These calculated values have been blurred a little, so none is exact

When Sc at a site normally held by Zr in the first coordination shell of a single Cl atom replacing O in baddeleyite (ZrO2) is calculated with approximate HSE06 (remark: the host may rearrange around Cl_O–Sc_Zr(+4); the host may rearrange around Cl_O(+3); the host may rearrange around Sc_Zr(+1)), the binding energy associated with Cl_O(+3) + Sc_Zr(+1) → Cl_O–Sc_Zr(+4) is 1.25 eV.